Surrogate-model predictions

crystal	symmetry	system	theory	remark	result
4H-SiC	-	complex formed by a Cr interstitial defect and substitutional Sb on the C site	estimated DFT-HSE06	shallow levels aren't counted	trap level E$_{t}$ − E$_{v}$ (2+/+) 1.82 eV
h-BN	-	complex formed by a Cu interstitial defect and substitutional Be on the B site	ML-estimated DFT-HSE06	-	association energy (isolated defects minus complex) for $\mathrm{Be_{B}}^{-}$ + $\mathrm{Cu_{i}}^{+}$ → ($\mathrm{Be_{B}}$-$\mathrm{Cu_{i}}$)$^{0}$ 1.8 eV
ZnO	-	complex formed by substitutional Si on the Zn site and substitutional B on the Zn site	ML-estimated DFT-HSE06	-	association energy (isolated defects minus complex) for $\mathrm{B_{Zn}}^{+}$ + $\mathrm{Si_{Zn}}^{2+}$ → ($\mathrm{B_{Zn}}$-$\mathrm{Si_{Zn}}$)$^{3+}$ -0.72 eV
monoclinic HfO$_{2}$	No. 14	complex formed by substitutional Nb on the Hf site and substitutional B on the Hf site	surrogate DFT-HSE06	shallow levels aren't counted	trap level E$_{t}$ − E$_{v}$ (−/2−) 4.65 eV
monoclinic Ga$_{2}$O$_{3}$	-	complex formed by a N interstitial defect and a Ga-site vacancy	ML-estimated DFT-HSE06	shallow levels aren't counted	trap level E$_{t}$ − E$_{v}$ (2+/+) 1.41 eV
cubic Y2O3	Ia-3	Si on Y's site next to interstitial Cu	ML-predicted DFT-HSE06	shallow levels aren't counted	trap level E$_{t}$ − E$_{v}$ (4+/3+) 0.25 eV
GaP	-	$\mathrm{Mn_{i}}$ migration, +1 charge state	estimated DFT-r2SCAN	-	migration barrier 0.51 eV
α-quartz SiO2	P3221	Ca on Si's site next to Hf on Si's site	ML-predicted DFT-HSE06	-	association energy (isolated defects minus complex) for Fermi level at the conduction band minimum 0 eV
InP	-	complex formed by substitutional Sr on the In site and substitutional F on the P site	ML-estimated DFT-HSE06	-	association energy (isolated defects minus complex) for $\mathrm{F_{P}}^{2+}$ + $\mathrm{Sr_{In}}^{-}$ → ($\mathrm{F_{P}}$-$\mathrm{Sr_{In}}$)$^{+}$ 1.65 eV
CaF2	Fm-3m	Ge migration by the vacancy mechanism, fluorite-type, on Ca's site, paired with a vacancy of Ca, charge -2	surrogate DFT-r2SCAN	-	migration barrier 1.71 eV
hexagonal La2O3	P-3m1	Cd on La's site next to a vacancy of La	estimated DFT-HSE06	-	association energy (isolated defects minus complex) for Fermi level at the conduction band minimum -0.71 eV
GaN	-	$\mathrm{Ru_{i}}$ migration, neutral	ML-predicted DFT-HSE06	-	migration barrier 1.42 eV
Ge	-	complex formed by a H interstitial defect and a substitutional Zn impurity	ML-DFT-HSE06	-	association energy (isolated defects minus complex) for neutral pair from neutral constituents 1.77 eV
monoclinic ZrO$_{2}$	No. 14	$\mathrm{Cr_{i}}$ migration, +1 charge state	ML-estimated DFT-r2SCAN	-	migration barrier 2.7 eV
wurtzite AlN	P63mc	Ca on Al's site next to In on Al's site	ML-predicted DFT-HSE06	shallow levels aren't counted	trap level E$_{t}$ − E$_{v}$ (+/0) 0.49 eV
θ-Al$_{2}$O$_{3}$	No. 12	complex formed by a C interstitial defect and substitutional Be on the Al site	ML-DFT-HSE06	-	association energy (isolated defects minus complex) for Fermi level in the middle of the gap 1.38 eV